Machine-learning estimates, not calculations

| Compound | Symmetry | Case | Method | Remark | Transition level below conduction band (0/-1) [eV] |
|---|---|---|---|---|---|
| wurtzite gallium nitride | No. 186 | Nb-F pair (Nb_Ga–Fᵢ) | ML-estimated hybrid DFT (HSE06) | shallow levels aren't counted | 0.13 |